Machine-learning estimates, not calculations

Task: estimate the ML-predicted HSE06 result for Be on Ca's site next to P on Ca's site in CaF2 in Fm-3m (remark: shallow levels aren't counted).
Answer: transition level below conduction band (+3/+1) 6.13 eV

Q: What does surrogate HSE06 give for a nearest-neighbor Si_As–O_i pair in zincblende AsB (remark: shallow levels aren't counted)?
A: The transition level above valence band (0/-1) is 0.07 eV.